Rough figures, taken from calculations and perturbed at random.

Going by approximate r2SCAN, the segregation energy at the deepest site for cobalt containing dissolved yttrium at 450 kelvin should be -2.93 eV.
Applied to Y in Ru at 700 K, approximate r2SCAN gives the segregation energy at the deepest site as -1.74 eV.
Checked the approximate r2SCAN segregation energy at the deepest site for iridium containing dissolved thallium at 500 kelvin and got -1.25 eV.
At the approximate r2SCAN level, the segregation energy at the deepest site for nickel containing dissolved manganese at 750 kelvin is -0.3 eV.
This section concerns Cr in Ag at 500 K, whose segregation energy at the deepest site in approximate r2SCAN is -0.10 eV.
System: platinum containing dissolved nitrogen at 800 kelvin; functional: approximate r2SCAN; segregation energy at the deepest site: -0.5 eV.
The approximate r2SCAN number for the segregation energy at the deepest site of ruthenium containing dissolved carbon at 400 kelvin is -2.06 eV.
The approximate r2SCAN segregation energy at the deepest site for tungsten containing dissolved beryllium at 800 kelvin is -2.41 eV.
